Compound	Space group	Case	Theory	Diffusion energy barrier [eV]
Ag2BaN4O12	P21/c, monoclinic	Ag diffusion via vacancies, ion charge: 1, path: the easiest	ML-r2SCAN on a learned potential's paths	0.58
YbCo3	R-3m	Yb migration by the interstitial mechanism, path: the easiest	ML-r2SCAN on a learned potential's paths	0.51